Within ML-r²SCAN+rVV10, R-3m BaTiF6(01-12) on P4mm BaTiO3(100), fit 4 is found to have an interfacial dipole of -0.13 eV.